Calculated results with some random noise added

approximate HSE06 gives Ga on Cd's site next to a vacancy of Te in zinc-blende CdTe in F-43m a pair binding energy for EF = Ev + Eg/2 (energy released on pairing) of -0.41 eV.
approximate HSE06 predicts that H_i–N_O in anatase (titania) has a pair binding energy for (N_O-H_i)⁰ formed from N_O⁻ + H_i⁺ (energy released on pairing) of 0.69 eV.
approximate HSE06 gives H_i–N_O in magnesia (MgO) a pair binding energy for (N_O-H_i)⁰ formed from N_O⁻ + H_i⁺ (energy released on pairing) of 2.38 eV.
approximate HSE06 predicts that N_O–Mg_Sc in C-type scandium(III) oxide has a pair binding energy for (Mg_Sc-N_O)²⁺ formed from Mg_Sc⁻ + N_O³⁺ (energy released on pairing) of 1.98 eV.
approximate HSE06 gives F on O's site next to Si on Ge's site in alpha-quartz GeO2 in P3121 (remark: F_O–Si_Ge(-1) has rearranged away from the named sites) a pair binding energy for (F_O-Si_Ge)⁻ formed from F_O⁻ + Si_Ge⁰ (energy released on pairing) of -0.32 eV.
approximate HSE06 predicts that O_N–C_B in h-boron nitride in P6_3/mmc, hexagonal has a pair binding energy for p-type limit, EF = Ev (energy released on pairing) of -2.24 eV.
approximate HSE06 gives V_Si–Ti_Hf in hafnium orthosilicate (HfSiO4) in I4_1/amd, tetragonal (remark: the host may rearrange around Ti_Hf–v_Si(+1); a lower state of Ti_Hf–v_Si(+1) may be missing; Ti_Hf–v_Si can rearrange into a lower defect; v_Si(+2) can rearrange into a lower defect; the host may rearrange around v_Si(+2); v_Si can rearrange into a lower defect) a pair binding energy for p-type limit, EF = Ev (energy released on pairing) of 2.53 eV.
approximate HSE06 gives S_C–P_Si in 4H-silicon carbide a pair binding energy for (P_Si-S_C)⁺ formed from P_Si⁺ + S_C⁰ (energy released on pairing) of 1.1 eV.